Estimated by a model fitted to DFT

film of hexagonal TaGe$_2$(0001) on cubic Li$_2$O(111)
functional: ML-r²SCAN+rVV10
remark: this method failed a lab check: work of separation
work of separation per unit area: 0.98 J/m²